Surrogate-model predictions

At the ML-predicted r2SCAN+rVV10 level, P6/mmm NdGa2(0001) on Fm-3m TiC(100) shows a work of separation (WoS) of 2.3 J/m^2.